Machine-learning estimates, not calculations

{"compound": "trigonal Ti₃O(101̄1) deposited on cubic HoTl(110)", "method": "ML-estimated r2SCAN+rVV10", "ideal work of separation [J m-2]": 2.89}
{"compound": "hexagonal InGaO₃(101̄2) deposited on tetragonal CdSiAs₂(110)", "method": "ML-estimated r2SCAN+rVV10", "ideal work of separation [J m-2]": 1.54}
{"compound": "cubic Pr₂O₃(110) deposited on cubic Ge(110)", "method": "ML-estimated r2SCAN+rVV10", "ideal work of separation [J m-2]": 1.46}
{"compound": "Nb(110)/TeO₂(101) stack", "method": "ML-estimated r2SCAN+rVV10", "remark": "this method failed a lab check: a work of adhesion's change between two substrates", "ideal work of separation [J m-2]": 3.51}
{"compound": "Pm-3m Ba3SnO(100) on Pm-3m ErMg(110)", "method": "ML-estimated r2SCAN+rVV10", "ideal work of separation [J m-2]": 1.39}
{"compound": "cubic K₂Se(111) deposited on TiO₂(101) (P4₂/mnm)", "method": "ML-estimated r2SCAN+rVV10", "ideal work of separation [J m-2]": 0.35}
{"compound": "hexagonal YbSi₂(112̄0) deposited on cubic ZrC(100)", "method": "ML-estimated r2SCAN+rVV10", "ideal work of separation [J m-2]": 1.66}
{"compound": "cubic ScPt₃(111) deposited on cubic PaAs(100)", "method": "ML-estimated r2SCAN+rVV10", "ideal work of separation [J m-2]": 3.2}
{"compound": "cubic YPt₂(110) deposited on tetragonal MnIr(110)", "method": "ML-estimated r2SCAN+rVV10", "ideal work of separation [J m-2]": 3.62}
{"compound": "tetragonal Ir₃Si(110) deposited on orthorhombic ScGe(010)", "method": "ML-estimated r2SCAN+rVV10", "ideal work of separation [J m-2]": 4.79}
{"compound": "cubic Nb(100) deposited on tetragonal Zr₂Si(001)", "method": "ML-estimated r2SCAN+rVV10", "ideal work of separation [J m-2]": 4.7}
{"compound": "orthorhombic CoB(210) deposited on cubic Fe(110)", "method": "ML-estimated r2SCAN+rVV10", "ideal work of separation [J m-2]": 4.86}